In place of calculations or measurements, all entries below give a machine-learned model's estimate of what the named method would yield. Some random noise has been added.

Checked the surrogate HSE06 neutral complex binding energy for a pair of adjacent defects in zinc-blende InP comprising an empty In lattice site and the Mo-on-In substitution and got 0.7 eV.
In the case of the Mo(110)-on-HfO2(111) (baddeleyite structure) interface carrying 4.1e14 atoms/cm² of N (remark: not checked against measurements), the relaxed work of adhesion from surrogate r2SCAN is 1.1 J/m2.
The surrogate HSE06 prediction for the complex binding energy (sum of the two neutral formation energies minus that of the neutral pair) of substitutional Ca on the Mo site and an extra Zn atom between lattice sites side by side in bulk 2H-MoS2 is 2.2 eV.
If you need the dopant segregation energy (best interface site relative to the semiconductor interior, negative if the interface is preferred) for B at an interstitial site located at the Si(111)/NiGe boundary (remark: an idealized interface), surrogate r2SCAN gives -3.4 eV.
In surrogate r2SCAN, the separation energy per unit area (after relaxation, impurity kept on the side that minimizes the energy) associated with the interface between Al3Sc(111) and TaN(001) (rock salt structure) containing 7.6 S atoms per square nanometre (remark: not checked against measurements) is 1.0 J/m2.
Entry for Ni(111) on Al2O3(11-20) (corundum structure) with 8.4 Si atoms per square nanometre trapped beneath the film (remark: this method failed a lab check: a work of adhesion's change between two substrates): surrogate r2SCAN+rVV10 relaxed separation work (lower of the values for leaving the impurity on the film or on the substrate) = 1.7 J/m².
At the surrogate HSE06 level, the pair binding energy for a vacancy on the O sublattice in ZnO after capturing an interstitial Au atom (remark: all defects neutral) is 4.0 eV.
